amorphous 76Lu2O3-24B2O3 (mol%)
functional: ML-r2SCAN+rVV10
remark: a learned potential made the glass
mass density ρm: 8.10 g/cm3